Values estimated by a neural network for real and hypothetical materials.

[ML-r²SCAN+rVV10] orthorhombic CaSO4(100) on CsCl-type NdHg(110) (remark: this method failed a lab check): interface separation energy = 0.87 J m-2
[ML-r²SCAN+rVV10] Pd2Bi5 (C2/c): formation energy = -0.13 eV atom⁻¹
[ML-r2SCAN meta-GGA] TeS2 (P41212): r2SCAN high-frequency relative permittivity = 8.8
[ML-r²SCAN+rVV10 with HSE06 band edges] Mg2SiO4(100) with a CuZn(110) overlayer: electron injection barrier = 3.43 eV